Surrogate-model predictions

At the surrogate r²SCAN+rVV10 level, Sn(100) on TiO2-ended BaTiO3(001) (cubic perovskite structure) (remark: this method failed a lab check: a work of adhesion's change between two substrates) shows a work of separation of 0.75 J/m². At the surrogate r²SCAN+rVV10 level, the LuMg (111)/ZnTiO$_3$ (0001) interface (remark: this method failed a lab check: work of separation) shows a work of separation of 3.71 J/m². According to surrogate r²SCAN+rVV10, P6/mmm NbB2(10-11) on Pm-3m HoTl(110) has a work of separation of 2.49 J/m². At the surrogate r²SCAN+rVV10 level, the Pd (100)/tetragonal HfO$_2$ (001) interface (remark: this method failed a lab check: work of separation) shows a work of separation of 1.3 J/m². According to surrogate r²SCAN+rVV10, the LaAlO$_3$ (11−20)–Tl (0001) interface (remark: this method failed a lab check: a work of adhesion's change between two substrates) has a work of separation of 0.5 J/m². At the surrogate r²SCAN+rVV10 level, cubic K₂PtCl₆(111) on top of rhombohedral KYS₂(0001) shows a work of separation of 0.43 J/m². At the surrogate r²SCAN+rVV10 level, the LaAlO$_3$ (10−10)–K (110) interface (remark: this method failed a lab check: a work of adhesion's change between two substrates) shows a work of separation of 0.53 J/m². According to surrogate r²SCAN+rVV10, Pt(111) on ZrO2(100) (polar orthorhombic hafnia structure) (remark: this method failed a lab check: a work of adhesion's change between two substrates) has a work of separation of 1.44 J/m². According to surrogate r²SCAN+rVV10, the NbSb$_2$ (20-1)/Nb$_3$Al$_2$C (100) interface has a work of separation of 2.19 J/m². At the surrogate r²SCAN+rVV10 level, the InTaO$_4$ (−111)–Hf (0001) interface (remark: this method failed a lab check: a work of adhesion's change between two substrates) shows a work of separation of 3.32 J/m². According to surrogate r²SCAN+rVV10, the Cr$_2$AlC (0001)/Na$_3$As (0001) interface (remark: this method failed a lab check: work of separation) has a work of separation of 0.85 J/m². According to surrogate r²SCAN+rVV10, the Nb (100)/ThO$_2$ (111) interface (remark: this method failed a lab check: work of separation) has a work of separation of 1.93 J/m². At the surrogate r²SCAN+rVV10 level, the GeSb$_2$Te$_4$ (0001)/K$_2$S$_3$ (010) interface shows a work of separation of 0.33 J/m². According to surrogate r²SCAN+rVV10, the Bi$_{12}$SiO$_{20}$ (110)/LaVO$_4$ (010) interface has a work of separation of 0.71 J/m². At the surrogate r²SCAN+rVV10 level, the NdPt$_2$ (110)/Pd$_4$Se (110) interface shows a work of separation of 3.51 J/m². According to surrogate r²SCAN+rVV10, the YGe$_3$ (010)/LaInO$_3$ (100) interface (remark: this method failed a lab check: work of separation) has a work of separation of 2.34 J/m². At the surrogate r²SCAN+rVV10 level, Pnma Pt2Ge3(100) on I4/mcm V5Si3(101) shows a work of separation of 3.7 J/m². According to surrogate r²SCAN+rVV10, the β-silicon nitride-type Si$_3$N$_4$ (0001)–Cu (001) interface (remark: this method failed its lab check) has a work of separation of 1.66 J/m². At the surrogate r²SCAN+rVV10 level, Pm-3m MgAg(100) on P63/mmc Tb(10-11) shows a work of separation of 2.33 J/m². At the surrogate r²SCAN+rVV10 level, the NiSi (111)–RuAl (110) interface (remark: this method has passed no lab check, and failed one on pairs that react) shows a work of separation of 4.23 J/m². At the surrogate r²SCAN+rVV10 level, the Mg (10-10)/Mo (100) interface shows a work of separation of 2.83 J/m². At the surrogate r²SCAN+rVV10 level, the VN (100)/WC (11-20) interface shows a work of separation of 3.54 J/m². At the surrogate r²SCAN+rVV10 level, Cmcm YSi(001) on Fm-3m La(100) shows a work of separation of 1.94 J/m². At the surrogate r²SCAN+rVV10 level, the Ta$_5$B$_6$ (010)/TiO$_2$ (100) [P4$_2$/mnm] interface (remark: this method failed a lab check: work of separation) shows a work of separation of 1.41 J/m². At the surrogate r²SCAN+rVV10 level, the tetragonal HfO$_2$ (101)/4H SiC (0001)A interface shows a work of separation of 2.36 J/m². According to surrogate r²SCAN+rVV10, the TiSi (210)–Pd (111) interface (remark: this method has passed no lab check, and failed one on pairs that react) has a work of separation of 4.13 J/m². At the surrogate r²SCAN+rVV10 level, the V-ended V$_2$AlC (0001)–Ca (111) interface (remark: this method has passed no lab check, and failed one on pairs that react) shows a work of separation of 2.29 J/m². According to surrogate r²SCAN+rVV10, Pm-3m Sr3SnO(110) on P6/mmm VB2(10-12) has a work of separation of 1.65 J/m². According to surrogate r²SCAN+rVV10, P63/mmc Ti(10-10) on P6/mmm YSi2(10-10) has a work of separation of 3.5 J/m². According to surrogate r²SCAN+rVV10, the TaS$_2$ (0001)/Mg$_2$Si (111) interface (remark: this method failed a lab check: work of separation) has a work of separation of 1.17 J/m². According to surrogate r²SCAN+rVV10, Fm-3m Th(100) on Pm-3m ZrRu(100) has a work of separation of 4.47 J/m². According to surrogate r²SCAN+rVV10, Imm2 Cu2SnTe3(010) on Fm-3m PbSe(111) (remark: this method failed a lab check: work of separation) has a work of separation of 0.27 J/m².